Calculated results with some random noise added

compound; space group; system; theory; remark; result
diamond cubic Si; Fd-3m; Pt on Si's site next to interstitial C; approximate hybrid DFT (HSE06); Pt_Si–C_i can rearrange into a lower defect; binding energy (isolated defects minus complex) for n-type limit, EF = Ec 1.63 eV
β-Ga2O3; -; complex formed by lithium at the gallium position and aluminum at the gallium position (Li_Ga–Al_Ga); approximate hybrid DFT (HSE06); -; binding energy (isolated defects minus complex) for Al_Ga⁰ + Li_Ga⁰ → (Al_Ga–Li_Ga)⁰ 0 eV
monoclinic HfO2; P21/c; complex formed by lanthanum at the hafnium position and calcium at the hafnium position (La_Hf–Ca_Hf); approximate hybrid DFT (HSE06); "the host may rearrange around Ca_Hf–La_Hf(0); the host may rearrange around Ca_Hf(0)"; binding energy (isolated defects minus complex) for neutral pair from neutral constituents 1.27 eV
ZrSiO4; I41/amd; complex formed by a missing silicon atom and fluorine at the oxygen position (v_Si–F_O); approximate hybrid DFT (HSE06); "F_O–v_Si can rearrange into a lower defect; the host may rearrange around v_Si(-1); v_Si can rearrange into a lower defect"; binding energy (isolated defects minus complex) for F_O¹⁺ + v_Si¹⁻ → (F_O–v_Si)⁰ 2.9 eV
h-BN; P63/mmc; N on B's site next to a vacancy of B; approximate hybrid DFT (HSE06); v_B can rearrange into a lower defect; binding energy (isolated defects minus complex) for neutral pair from neutral constituents 3.06 eV
zinc-blende ZnS; -; nitrogen interstitial migration, 1- charge state; approximate DFT (r2SCAN); -; three-dimensional migration energy 1.56 eV
low quartz (SiO2); -; complex formed by hafnium at the silicon position and carbon at the oxygen position (Hf_Si–C_O); approximate hybrid DFT (HSE06); -; binding energy (isolated defects minus complex) for C_O⁰ + Hf_Si⁰ → (C_O–Hf_Si)⁰ -0.97 eV
α-Al2O3; R-3c; Y on Al's site next to a vacancy of Al; approximate hybrid DFT (HSE06); "Y_Al–v_Al can rearrange into a lower defect; v_Al can rearrange into a lower defect"; binding energy (isolated defects minus complex) for Y_Al⁰ + v_Al⁰ → (Y_Al–v_Al)⁰ 1.44 eV
InGaZnO4; P2/m; complex formed by the oxygen self-interstitial and the oxygen self-interstitial (O_i–O_i), an ordered alloy; approximate hybrid DFT (HSE06); -; binding energy (isolated defects minus complex) for n-type limit, EF = Ec -0.21 eV
4H-SiC; -; complex formed by a missing silicon atom and oxygen at the carbon position (v_Si–O_C); approximate hybrid DFT (HSE06); v_Si can rearrange into a lower defect; binding energy (isolated defects minus complex) for O_C⁰ + v_Si²⁻ → (O_C–v_Si)²⁻ 4.97 eV
HfSiO4; I41/amd; complex formed by lanthanum at the hafnium position and lanthanum at the hafnium position (La_Hf–La_Hf); approximate hybrid DFT (HSE06); -; (1-/2-) defect level below the bottom of the conduction band 5.93 eV
bixbyite In2O3; Ia-3; C on O's site; approximate hybrid DFT (HSE06); "C_O(+6) may not be converged; the host may rearrange around C_O(+4)"; (6+/4+) defect level below the bottom of the conduction band 1.29 eV
sinoite (Si2N2O); -; complex formed by a nitrogen antisite on the oxygen site and aluminum at the silicon position (N_O–Al_Si); approximate hybrid DFT (HSE06); -; (1-/2-) defect level above the top of the valence band 3.7 eV
GaP; -; hydrogen interstitial (H_i); approximate hybrid DFT (HSE06); -; (1+/1-) defect level above the top of the valence band 1.1 eV
LaAlO3; R-3c; As migration by the interstitial mechanism, rhombohedral, charge -1; approximate DFT (r2SCAN); r2SCAN's barrier changed by -0.35 eV from the smaller supercell to the larger, so it may not be converged in the cell's size; three-dimensional migration energy 0.75 eV
anatase TiO2; -; hafnium interstitial migration, 4+ charge state; approximate hybrid DFT (HSE06); -; three-dimensional migration energy 2.09 eV
GaN; P63mc; In migration by the vacancy mechanism, wurtzite, on Ga's site, paired with a vacancy of Ga, charge -3; approximate DFT (r2SCAN); -; migration energy in the (0 0 1) plane 2.17 eV
MgO; -; complex formed by fluorine at the oxygen position and boron at the magnesium position (F_O–B_Mg); approximate hybrid DFT (HSE06); B_Mg–F_O can rearrange into a lower defect; binding energy (isolated defects minus complex) for neutral pair from neutral constituents 1.83 eV
hexagonal La2O3; P-3m1; Ge on La's site next to Zr on La's site; approximate hybrid DFT (HSE06); -; binding energy (isolated defects minus complex) for Ge_La¹⁺ + Zr_La¹⁺ → (Ge_La–Zr_La)²⁺ 0.25 eV
Ge; -; nitrogen–vacancy pair (v_Ge–N_Ge); approximate hybrid DFT (HSE06); -; (1-/2-) defect level above the top of the valence band 0.29 eV
AlAs; -; complex formed by a missing arsenic atom and oxygen at the arsenic position (v_As–O_As); approximate hybrid DFT (HSE06); "the host may rearrange around O_As–v_As(0); O_As–v_As can rearrange into a lower defect"; binding energy (isolated defects minus complex) for O_As¹⁺ + v_As¹⁻ → (O_As–v_As)⁰ 1.34 eV
ordered Hf0.5Zr0.5O2; Pc; complex formed by strontium at the hafnium position and strontium at the hafnium position (Sr_Hf–Sr_Hf), an ordered alloy; approximate hybrid DFT (HSE06); "the host may rearrange around Sr_Hf–Sr_Hf(+1); a lower state of Sr_Hf–Sr_Hf(+1) may be missing; the host may rearrange around Sr_Hf–Sr_Hf(0)"; (1+/0) defect level above the top of the valence band 0.32 eV
fluorite-type CaF2; -; sulfur interstitial migration, 2- charge state; approximate DFT (r2SCAN); "r2SCAN's barrier changed by -0.87 eV from the smaller supercell to the larger, so it may not be converged in the cell's size; In r2SCAN a form with the displaced host atom further from the guest, or the host further rearranged, lies up to 0.8 eV below the lowest compact form; The lowest form's or the saddle's largest moves, in the smaller cell and then in HSE06, add up to over 0.8 Å, so HSE06's value is less sure"; migration energy in the (1 1 1) plane 0.29 eV
GaAs; -; v_Ga-mediated Ge_Ga diffusion, 2- charge state; approximate DFT (r2SCAN); -; three-dimensional migration energy 2.52 eV